formula & symmetry & method & static ε$_{r}$ \\
\hline
Al$_{2}$GaF$_{6}$ & P2$_{1}$/c, No. 14 & ML-r2SCAN+U and HSE06 & 8.3 \\
Li$_{6}$U$_{2}$TaBe$_{2}$GaN$_{10}$ & Pmn2$_{1}$, No. 31 & ML-DFT (r2SCAN) & 15.6 \\
Hf$_{2}$Mn$_{3}$Al$_{10}$Se$_{10}$O$_{12}$ & P2$_{1}$/c, No. 14 & ML-r2SCAN+rVV10 and PBEsol+U & 9.6 \\
LaPaTe4 & R-3m & ML-r2SCAN and r2SCAN+rVV10 & 25.3 \\
Ra$_{3}$Sr$_{4}$O$_{7}$ & R$\bar{3}$m, No. 166 & ML-hybrid DFT (HSE06) & 31.2 \\
palladium dichloride & P2$_{1}$/c, No. 14 & ML-r2SCAN and r2SCAN+rVV10 & 6.36 \\
Nd2MnGaO6 & P21/c & ML-hybrid DFT (HSE06) & 19.9 \\
BaLi$_{4}$GeSe$_{2}$S$_{4}$ & Pmn2$_{1}$, No. 31 & ML-DFT (r2SCAN) & 10.0 \\
Ca$_{4}$P$_{6}$N$_{12}$O & I$\bar{4}$3m, No. 217 & ML-DFT (r2SCAN) & 10.6 \\
BaFe$_{5}$Rh$_{3}$O$_{13}$ & P6$_{3}$22, No. 182 & ML-r2SCAN+U, with HSE06's ε∞ & 16.4 \\
Hf2TaO2N3 & Cmcm & ML-DFT (r2SCAN) & 22.5 \\
lanthanum oxyselenide & P$\bar{3}$m1, No. 164 & ML-DFT (r2SCAN) & 15.9 \\
NbVO$_{5}$ & Cc, No. 9 & ML-r2SCAN+U & 27.8 \\
Pr$_{3}$Ho$_{12}$ScS$_{24}$ & Fddd, No. 70 & ML-r2SCAN and r2SCAN+rVV10 & 14.5 \\
SnH$_{9}$C$_{5}$SO & P$\bar{4}$3m, No. 215 & ML-DFT (r2SCAN) & 4.14 \\
NiUO$_{4}$ & P2$_{1}$2$_{1}$2$_{1}$, No. 19 & ML-PBEsol+U & 16.7 \\
Y$_{4}$MgS$_{7}$ & Cm, No. 8 & ML-r2SCAN and HSE06 & 25.4 \\
GaVO4 & I-4 & ML-DFT (r2SCAN) & 5.09 \\
CaY2PbO6 & R3 & ML-DFT (r2SCAN) & 14.2 \\
Y$_{2}$Th$_{2}$UO$_{10}$ & Cc, No. 9 & ML-DFT (r2SCAN) & 22.1 \\
LaCdAsO & R$\bar{3}$m, No. 166 & ML-DFT (r2SCAN) & 21.8 \\
NiP2O6 & C2/m & ML-r2SCAN+U, with HSE06's ε∞ & 5.88 \\
Rb3Er2SbS6 & C2/m & ML-r2SCAN and HSE06 & 21.4 \\
NaZnNbO$_{4}$ & P4$_{3}$22, No. 95 & ML-DFT (r2SCAN) & 15.1 \\